Task: estimate the ML-r²SCAN result for Rh₆Ti₆Br₆O₁₁ in C222₁, No. 20.
Answer: predicted min. direct gap 0.49 eV